About these data: all values are estimated by a machine-learned model of the named method and are neither calculated nor measured. Some random noise has been added.

As for the NbGe₂ (CrSi2 type)/Si (001) interface with the Ga_Si substitutional defect (remark: an idealized interface), the dopant segregation energy with estimated r²SCAN comes out at -1.0 eV.
For P occupying one Ge site at the NiSi/Ge (110) interface (remark: an idealized interface), estimated r²SCAN gives the segregation energy as -1.3 eV.
For the segregation energy (best interface site versus semiconductor bulk, negative values favour pile-up) of the Al_Si substitutional defect at the plane of contact between a-AlO₁.₂₉N₀.₁₄ and Si (001) (remark: an idealized interface; a learned potential made the glass), estimated r²SCAN yields -1.3 eV.
Question: For one Mn atom in an interstitial position at the boundary between Si (111) and a film of TiPt₃ (remark: an idealized interface), what is the segregation energy (minimum dopant energy over interface sites minus its energy within the semiconductor) in estimated r²SCAN? Answer: -1.91 eV.
For the Eb (neutral defects, positive means attraction) of S on Te's site next to interstitial Ag in zinc-blende CdTe (F-43m), estimated HSE yields -0.04 eV.
The entry for the Ir (001)/Nb₂C (01-11) boundary decorated with 0.21 ML of B (remark: this method has passed no lab check, and failed one on pairs that react) records the estimated r2SCAN+rVV10 relaxed film-substrate work of separation as about 5.1 J m-2.
As for S substituting for Si at the buried interface of Hf₅Ge₃-covered SiGe (001) (remark: an idealized interface), the solute segregation energy (energy with the dopant at its preferred interface site less that with it in the semiconductor) with estimated r²SCAN comes out at -3.67 eV.
What does estimated r²SCAN give for the relaxed adhesion energy (work per area to split the interface, minimized over which surface keeps the impurity) of the Ir (001)/IrO₂ (110) stack with 0.82 ML of B between the layers (remark: not checked against measurements)? about 2.68 J m-2.
Note on titanium in an interstitial position paired with substitutional tungsten (Ti_i–W_Ge) in germanium: binding energy (positive if they attract) (between neutral defects) with estimated HSE is 2.06 eV.
The estimated r²SCAN result for the segregation energy (minimum dopant energy over interface sites minus its energy within the semiconductor) of F at an interstitial site at an interface site in the Zr₂Si/Ge (111) stack (remark: an idealized interface) is -3.0 eV.
The value we adopt for the estimated r2SCAN+rVV10 interfacial work of separation of a layer of Cu (111) on a substrate of Mo₂N (001) with 3.7 atoms of B per square nanometre sandwiched between them (remark: this method has passed no lab check, and failed one on pairs that react) is about 3.09 J m-2.
The estimated HSE result for the pairing energy (neutral pair from neutral constituents, > 0 is attractive) of a defect pair of a Cr interstitial and a substitutional Sc impurity in Si-I is about 1.93 eV.
When zirconium-site boron adjacent to the gold interstitial in baddeleyite (zirconia) is treated with estimated HSE, the pair binding energy (neutral defects, isolated defects minus complex) is about 2.56 eV.
Checked the estimated r²SCAN segregation energy (best interface site versus semiconductor bulk, negative values favour pile-up) for B substituting for Si at the interface that Si (111) forms with TiGe₂ (C54) (remark: an idealized interface) and got -1.1 eV.
Entry for MoS₂ monolayer containing Hf occupying one Mo site and one Ge atom in place of a host Mo atom as nearest neighbours: estimated HSE association energy (energy released on pairing, with all species neutral) = 0.7 eV.
